A fitted model's guesses for materials that may not exist (not calculations).

formula, space group, case, theory, remark, result
Ba2PtIn2Ge3, "P-6m2, hexagonal", (0001) surface plane, ML-r2SCAN+rVV10, -, workfunction 2.99 eV
"a-SiO2/(Sc,Zr)Ox/a-HfO2 (interlayer with Sc:Zr = 50:50 and 10.9×10¹⁴ cations cm⁻²)", -, -, ML-r2SCAN meta-GGA, a learned potential made the glass; this method failed a lab check; the HfO2 is largely crystalline, threshold voltage shift ΔVth -0.088 V
a-Ta0.42Si0.41Al0.17O2.13, -, -, an ML model of a learned potential, -, mass density 4.30 g/cm³
non-crystalline 49.4SiO2–32.9MgO–11.2Y2O3–6.5Sc2O3 (mol%), -, -, an ML model of a learned potential, -, mass density 3.32 g/cm³
Y2Zr7Ge5Ir6, "P4/mnc, tetragonal", -, ML-r2SCAN meta-GGA, -, B0 160 GPa
Sr3AlP3, "Pnma, orthorhombic", aluminum-on-phosphorus antisite (AlP), ML-r2SCAN with HSE06 band edges, further charges may be stable, donor level (0/1+) above Ev 0.59 eV
tetragonal CuInS2(101) covered by rhombohedral PtCoO2(0001), -, -, ML-r2SCAN+rVV10 with HSE06 band edges, this method failed a lab check, n-SBH 0.38 eV
ZrRu2O6, P-31m, "interstitial Zr, in the growth that favours it most", ML-r2SCAN with HSE06 band edges, further charges may be stable, defect formation energy with EF halfway between the VBM and CBM 3.72 eV
orthorhombic BaCu2Se2(001) grown on rhombohedral BaTiF6(10-10), -, -, ML-r2SCAN+rVV10 with HSE06 band edges, -, VBM of BaCu2Se2 relative to BaTiF6 5.76 eV
Ir2PtC, "Pm, monoclinic", -, ML-r2SCAN meta-GGA, -, B0 301 GPa
TaCoNiRu, Pmmm, -, ML-r2SCAN meta-GGA, -, E_form -0.22 eV per atom
h-BN monolayer on a PdBi2 electrode, -, -, ML-r2SCAN+rVV10, -, work of adhesion W_adh for rigid separation 0.27 J/m^2